Surrogate-model predictions

Crystal, Functional, Work of interfacial separation [J m-2]
LuS (100) (Fm-3m)/Re (10-10) (P6_3/mmc), ML-predicted r2SCAN+rVV10, 2.54